Nb3Se4 [#166]
functional: ML-r²SCAN+rVV10
ε2^inter(5 eV): 9.8

Hf10Cu3Pd6Rh9 [#164]
functional: ML-r2SCAN
ε2^inter(5 eV): 13.0

ZrRhGa [#74]
functional: ML-r2SCAN
ε2^inter(5 eV): 9.1

Mg3Ni2Al [#227]
functional: ML-r2SCAN
ε2^inter(5 eV): 4.22

Ga6SbTe3Pd4 [C2/m]
functional: ML-r2SCAN
ε2^inter(5 eV): 7.72

SrCa3Cu [#221]
functional: ML-r2SCAN
ε2^inter(5 eV): 2.08

Nb8As3 [#166]
functional: ML-r²SCAN+rVV10
ε2^inter(5 eV): 11.5

Ba4Cd2Ni9Sb8 [I-42m]
functional: ML-r²SCAN+rVV10
ε2^inter(5 eV): 7.94

Ni4GaMg2Sb [P2/m]
functional: ML-r2SCAN
ε2^inter(5 eV): 8.8

Ba7MgSi8Au32 [#63]
functional: ML-r2SCAN
ε2^inter(5 eV): 5.56

Cu4Al4B [R3m]
functional: ML-r2SCAN
ε2^inter(5 eV): 6.40

Ni4Pt [#114]
functional: ML-r2SCAN
ε2^inter(5 eV): 5.23

Lu4RuCu [#15]
functional: ML-r2SCAN
ε2^inter(5 eV): 6.27

Ba3Sb2O7 [I4/mmm]
functional: ML-r2SCAN
ε2^inter(5 eV): 1.84

Ti2PtNi2AuZn2 [#115]
functional: ML-r2SCAN
ε2^inter(5 eV): 8.28

Gd4IrTe3 [R-3m]
functional: ML-r2SCAN
ε2^inter(5 eV): 10.1